Properties predicted by machine learning for known or invented materials:

Calculations on W₃Mo₂CrBe₃Mg₃C₁₂ [Pc] with ML-r2SCAN meta-GGA yield a formation energy of -0.06 eV atom⁻¹.
With ML-RPBE, we obtain for the (113̄) surface plane of CeBW₁₄O₇ [P1] a ΔE_ads(OH) at the RPBE level of -1.23 eV.